Estimates from a network trained on simulations for possibly hypothetical materials (not simulated directly).

| crystal | space group | method | result |
|---|---|---|---|
| Sc8AlInNi3Pt6 | Amm2 | ML-DFT-r2SCAN | shear wave velocity 2.14 km/s |
| Mg2Sc8SiGeRu | P4/mmm | ML-DFT-r2SCAN | elastic anisotropy (universal index) 0.63 |
| Rh3Se | Pnma | ML-DFT-r2SCAN | ε″ (interband, 5 eV) 6.92 |
| Cr2ZnGe | Fm-3m | ML-DFT-r2SCAN | abs(P(EF)) 0.6 % |
| LaBiS3 | R3c | ML-DFT-r2SCAN | predicted change in the smallest direct energy gap per unit volumetric strain 1.03 eV |
| Ca2CoSi2 | C2/m | ML-DFT-r2SCAN | Curie-Weiss temperature θCW -135 K |
| NbAlNi7As6Rh | Pmmn | ML-DFT-r2SCAN | reflectivity for light of wavelength 650 nm 55.0 % |
| MgTiN2 | R32 | ML-DFT-r2SCAN | stiffness coefficient c12 125 GPa |